Cd0.25Mg0.75S0.625Se0.375/GaSb on InP(001) | ML-HSE06+SOC (remark: this method failed a lab check) | conduction band step from Cd$_{0.25}$Mg$_{0.75}$S$_{0.625}$Se$_{0.375}$ to GaSb 0.14 eV
GaAs0.6875P0.3125/Al0.625Ga0.375As on In0.3125Ga0.6875As(001) | ML-HSE06+SOC (remark: this method failed a lab check) | conduction band step from GaAs$_{0.6875}$P$_{0.3125}$ to Al$_{0.625}$Ga$_{0.375}$As 0.27 eV
Zn$_{0.125}$Mg$_{0.875}$S$_{0.875}$Se$_{0.125}$/Zn$_{x}$Cd$_{1-x}$S (x = 0.375) heterostructure, coherently strained to (110)-oriented GaAs | ML-HSE06+SOC (remark: this method failed a lab check) | conduction band step from Zn$_{0.125}$Mg$_{0.875}$S$_{0.875}$Se$_{0.125}$ to Zn$_{0.375}$Cd$_{0.625}$S -0.99 eV
Ge$_{1-x}$Sn$_{x}$ (x = 0.0625)/Si$_{0.15625}$Ge$_{0.71875}$Sn$_{0.125}$ heterostructure, coherently strained to (110)-oriented Si$_{0.25}$Ge$_{0.75}$ | ML-HSE06+SOC (remark: this method failed a lab check) | conduction band step from Ge$_{0.9375}$Sn$_{0.0625}$ to Si$_{0.15625}$Ge$_{0.71875}$Sn$_{0.125}$ -0.04 eV